Q: What does ML-r2SCAN+rVV10 with HSE06 band edges give for Pnma BaH2(001) on Pm-3m SrTiO3(110)?
A: The ΔEc (film relative to the substrate) is 2.0 eV.